Properties predicted by machine learning:

ML-r²SCAN+rVV10 predicts that CdTcCl6 (P-31m, trigonal) has a valence-band hole effective mass of 5 m0.
ML-r2SCAN predicts that the ordered Sn0.875Si0.125O2 (011) surface (P1, triclinic) has an E_surf of 1.2 J/m².